Estimates from a network trained on simulations for known or invented materials

We ran ML-HSE06 on N on the O site (N_O) in monoclinic cadmium orthoarsenate [P2_1/c] (remark: further charges may be stable) and found that its ε(0/+) − E_v is 1.1 eV.
We ran ML-HSE06 on Ge on the Ga site (Ge_Ga) in rhombohedral IGZO [R3m] (remark: further charges may be stable) and found that its ε(0/+) − E_v is 3.0 eV.
We ran ML-r2SCAN with HSE06 band edges on antisite Fe on the Y sublattice (Fe_Y) in orthorhombic YFeS3 [Pnma] (remark: further charges may be stable) and found that its ε(0/+) − E_v is 0.4 eV.
When I on the Se site (I_Se) in tetragonal AgCuHgSiSe4 [I-4] is calculated with ML-HSE06 (remark: further charges may be stable), the ε(0/+) − E_v is 0.8 eV.